Machine-learning estimates for real and hypothetical materials (not first-principles results)

YCaCu (C2/m)
functional: ML-DFT (r2SCAN)
width of the hyperbolic frequency range: 0.000 eV